Machine-learned estimates follow: all values approximate what the named method would give, and none is a calculation or measurement. Some random noise has been added.

The ML-HSE06 functional places the interstitial trapping energy (energy before capture minus energy after, neutral charge states throughout) for the W_i defect trapped by a cluster of two S substituted next to a vacancy in diamond-cubic Ge (Fd-3m) at 2.2 eV.
Within ML-r2SCAN, the relaxed separation energy per unit area for CuZn (110)/wurtzite-structured GaN (10-10) with Si at 3/4 monolayer coverage between film and substrate (remark: not checked against measurements) comes to 1.7 J/m^2.
The ML-r2SCAN functional places the work of adhesion (energy per area to part the interface into relaxed surfaces, leaving the impurity where the energy is lower) for TiN (001) bonded to β-YF3-structured YF3 (010) with Mg at an areal density of 12.7 nm^-2 in between (remark: not checked against measurements) at 0.3 J/m^2.
The short answer is that the ML-HSE06 pair binding energy (positive = bound) for neutral defects for the (Clᵢ + Auᵢ) complex in sinoite (Si₂N₂O) is 2.4 eV.
The ML-HSE06 value of the E_b (neutral pair from neutral constituents, isolated defects minus complex) for the Cr-Ag pair (Cr_i–Ag_Si) in silicon is about 1.6 eV.
Property: relaxed work of separation (cost per unit area of detaching the film, with the impurity on the more favourable face); system: Rh (111) on FeSi-structured CoSi (001) with 13.6 O atoms per square nanometre trapped beneath the film (remark: this method has passed no lab check, and failed one on pairs that react); ML-r²SCAN+rVV10 value: about 1.48 J/m^2.
The relaxed adhesion energy (work per area to split the interface, minimized over which surface keeps the impurity) for the Pt (001)/orthorhombic perovskite-structured NaTaO3 (120) boundary decorated with 8.9e14 O atoms per square centimetre (remark: not checked against measurements), according to ML-r2SCAN, is about 0.36 J/m^2.
When Ni at an interstitial site at the CaGe2 (CaSi2 type)/Si (111) interface (remark: an idealized interface) is treated with ML-r2SCAN, the best-site segregation energy is about -0.9 eV.
ML-r2SCAN puts the segregation energy (negative when the best interface site is more stable than a site inside the semiconductor) for a single Zr interstitial at the interface of SiGe (001) with an overlayer of ScPt (relaxed from COD 1523662) (remark: an idealized interface) at -1.1 eV.
Our ML-HSE06 estimate of the pairing energy (> 0 is attractive) for neutral defects for a substitutional cadmium atom paired with a substitutional hafnium atom (Cd_Si–Hf_Si) in Si is 1.0 eV.
